According to ML-r2SCAN+rVV10, CdIn4P4Se (R3m) has an effective mass of electrons of 0.084 mₑ.
At the ML-r2SCAN+rVV10 level, Rb3SmSb2 (Pccm) shows an effective mass of electrons of 0.96 mₑ.